1. Nb3Sn2 (P4_2/mcm): ML-r²SCAN plasma frequency ω_p 2.78 eV
2. Pd3PtTe8 (C2/m): ML-r2SCAN+rVV10 plasma frequency ω_p 4.52 eV
3. La6SnSb2Se3 (C2/m): ML-r2SCAN+rVV10 plasma frequency ω_p 3.15 eV
4. PdAl4S8 (F-43m): ML-r²SCAN plasma frequency ω_p 1.50 eV
5. Hf4Os3N (Pm-3m): ML-r²SCAN plasma frequency ω_p 4.14 eV
6. Sc6GaNiRu3Rh (P1): ML-r²SCAN plasma frequency ω_p 3.74 eV
7. Cs6TlO4 (P63mc): ML-r2SCAN+rVV10 plasma frequency ω_p 0.75 eV
8. Ca8MnSiAg4Pd7 (P4/mmm): ML-r²SCAN plasma frequency ω_p 3.58 eV
9. SrAg2Ga3 (P6/mmm): ML-r²SCAN plasma frequency ω_p 6.09 eV
10. InGeTe3 (P2_1/m): ML-r2SCAN+rVV10 plasma frequency ω_p 2.33 eV
11. Sc4NiAl (F-43m): ML-r²SCAN plasma frequency ω_p 1.36 eV
12. SrY2Ni9 (R-3m): ML-r²SCAN plasma frequency ω_p 2.73 eV
13. Sr3Zn7Co2 (R-3m): ML-r²SCAN plasma frequency ω_p 2.53 eV
14. GaB8Pb7 (R-3m): ML-r²SCAN plasma frequency ω_p 4.68 eV
15. EuRh2(SO4)4 (C2/m): ML-r²SCAN plasma frequency ω_p 0.44 eV
16. TaTi (Imma): ML-r2SCAN, from the Fermi surface mean plasma energy ħω_p 3.97 eV
17. Y3AgGa (Cmcm): ML-r²SCAN plasma frequency ω_p 2.38 eV
18. Sc5V9Te10S6 (Amm2): ML-r2SCAN+rVV10, from the Fermi surface mean plasma energy ħω_p 0.63 eV
19. HfTa7FeB4MoRu6 (Pmm2): ML-r²SCAN plasma frequency ω_p 2.51 eV
20. ScZrNSe (Amm2): ML-r²SCAN plasma frequency ω_p 1.47 eV
21. AcSc4Ge (C2/m): ML-r²SCAN plasma frequency ω_p 1.94 eV
22. Rh2AsSe (P4mm): ML-r2SCAN+rVV10 plasma frequency ω_p 3.70 eV
23. Ag5Al (P-62m): ML-r²SCAN plasma frequency ω_p 7.59 eV
24. Ga9Cu2SiIr6 (P2_1/c): ML-r²SCAN plasma frequency ω_p 3.49 eV
25. Zr4Sb2PSe (P2/m): ML-r2SCAN+rVV10 plasma frequency ω_p 3.62 eV
26. Cr2CoSi3Ni14 (P6_3mc): ML-r²SCAN plasma frequency ω_p 1.89 eV
27. TaNbAuZn (Cmm2): ML-r²SCAN plasma frequency ω_p 5.12 eV
28. SrMgSn3 (I-4m2): ML-r²SCAN plasma frequency ω_p 3.92 eV
29. Mg2NbCo3 (P4/mmm): ML-r²SCAN plasma frequency ω_p 2.72 eV
30. Ca5In4As (P4/mmm): ML-r²SCAN plasma frequency ω_p 5.35 eV
31. In2BiTe (Pmmn): ML-r²SCAN plasma frequency ω_p 5.40 eV
32. Zr2InNi5B3 (I4/mcm): ML-r2SCAN, from the Fermi surface mean plasma energy ħω_p 2.97 eV